The ML-estimated ΔH_f of MnSi2Cd is usually quoted as -0.01 eV/atom. The ML-estimated shear modulus of S0.95Se0.05 is usually quoted as 7.3 gigapascals. The ML-estimated hardness of Li6Hg0.95Tl0.05N is usually quoted as 5.1 GPa. The ML-estimated refractive index of LiBrO3 is usually quoted as 1.73. The ML-estimated S-wave velocity of Co2MnSn0.56Sb0.44 is usually quoted as 2.79 km/s.